Surrogate-model predictions

NaCl (100) [Fm-3m] with a Cu2MgSiSe4 (010) [Pmn2_1] overlayer was studied in estimated r2SCAN+rVV10, where its work of separation equals 0.2 J/m².
BaAu2O4 (112) [I4_1/a] with a ScRh3 (110) [Pm-3m] overlayer was studied in estimated r2SCAN+rVV10 (remark: this method failed a lab check: work of separation), where its work of separation equals 4.2 J/m².